A fitted model's guesses for materials that may not exist (not calculations).

Task: estimate the ML-r²SCAN+rVV10 with HSE06 band edges result for 1L-PtSe2 on a PdBi2 electrode (remark: this method failed a lab check).
Answer: n-type barrier height 0.56 eV

Q: What does an ML model of a dielectric-dependent hybrid + spin-orbit coupling give for β-AlGaO3/β-Al1.5In0.25Ga0.25O3 (substrate: β-Al0.5Ga1.5O3(−201)) (remark: this method failed a lab check)?
A: The conduction band discontinuity ΔE_c (positive if higher in β-Al1.5In0.25Ga0.25O3) is 0.16 eV.

Task: estimate the ML-r²SCAN result for the (2-1-16) surface of KNbO3 (R-3).
Answer: ionisation energy 5.76 eV

Q: What does ML-r²SCAN give for BMg2Pt6 (P1, triclinic)?
A: The shear modulus is 57 GPa.

Q: What does ML-r²SCAN+rVV10 give for the cubic Li(100)/cubic Ta(110) interface (remark: this method failed a lab check)?
A: The ideal work of separation is 2.00 J/m2.

Q: What does ML-r²SCAN give for AlNi5 (P-62m, hexagonal)?
A: The predicted VBM–CBM gap is 0.00 eV.

Task: estimate the ML-r²SCAN result for a single gallium impurity atom in α-Cr.
Answer: E_sol relative to the pure solute element -0.15 eV

Q: What does ML-r²SCAN give for amorphous Ta61Al26W13 oxide (remark: a learned potential made the glass)?
A: The dielectric constant κ (static) is 13.2.

Q: What does ML-r²SCAN+rVV10 give for glassy (WO3)0.84(TiO2)0.16 (remark: a learned potential made the glass)?
A: The volumetric mass density is 5.19 g/cm^3.

Task: estimate the ML-r²SCAN result for Cu3Hf3Ir3O7 (Fmm2, orthorhombic).
Answer: shear modulus 64 GPa

Q: What does ML-r²SCAN give for a single aluminum impurity atom in Zr (P63/mmc, hexagonal)?
A: The E_sol relative to the pure solute element is -0.83 eV.

Task: estimate the ML-r²SCAN+rVV10 result for the rhombohedral Ni3S2(10-11)/orthorhombic La3TaO7(001) interface (remark: this method failed a lab check).
Answer: ideal work of separation 1.04 J/m2

Task: estimate the ML-r²SCAN+rVV10 with HSE06 band edges result for RuAl(110) bonded to YVO4(110) (zircon structure).
Answer: n-type barrier height 0.40 eV

Q: What does ML-r²SCAN+rVV10 give for glassy Ta28Sb20Se52 (at.%) (remark: a learned potential made the glass)?
A: The E_form is -0.54 eV per atom.

Task: estimate the ML-HSE06 + spin-orbit coupling result for In0.4375Ga0.5625As0.1875P0.8125/In0.1875Al0.375Ga0.4375As (substrate: InP(001)) (remark: this method failed a lab check).
Answer: valence band discontinuity ΔE_v (positive if higher in In0.4375Ga0.5625As0.1875P0.8125) -0.08 eV

Q: What does ML-r²SCAN+U give for Ca2MnO6V (P-1, triclinic)?
A: The bulk modulus is 172 GPa.

Q: What does ML-r²SCAN give for EuO7TaY2 (Cmcm, orthorhombic)?
A: The mean κ_lat at 300 K with no phonon–isotope scattering (r2SCAN phonon BTE) is 4.0 W/(m K).

Q: What does ML-r²SCAN give for In7RhSr2V14Zn7 (P-6m2, hexagonal)?
A: The shear modulus is 39.6 GPa.

Q: What does an ML model of a dielectric-dependent hybrid + spin-orbit coupling give for KTaO3/Ba0.5Pb0.5ZrO3 on PbHf0.25Ti0.75O3(001) (remark: this method failed a lab check)?
A: The conduction band discontinuity ΔE_c (positive if higher in Ba0.5Pb0.5ZrO3) is 1.11 eV.

Q: What does ML-r²SCAN with HSE06's shift give for glassy Zn14Se22S64 (at.%) (remark: a learned potential made the glass; this method failed a lab check)?
A: The predicted E_g (Tauc) is 1.88 eV.

Q: What does ML-r²SCAN give for Hf3N4Zr (Pm-3m, cubic)?
A: The predicted VBM–CBM gap is 0.00 eV.

Q: What does ML-r²SCAN+rVV10 with HSE06 band edges give for the hexagonal Zn(0001)/rhombohedral BaGeF6(11-20) interface (remark: this method failed a lab check)?
A: The n-type barrier height is 1.95 eV.

Q: What does ML-r²SCAN with HSE06 band edges give for Co substituting for Ta (Co_{Ta}) in gamma-NOTa (remark: further charges may be stable)?
A: The (0/-1) level relative to the valence band maximum is 1.06 eV.

Task: estimate the ML-r²SCAN result for CF5NPu4 (Immm, orthorhombic).
Answer: formation energy per atom -2.99 eV per atom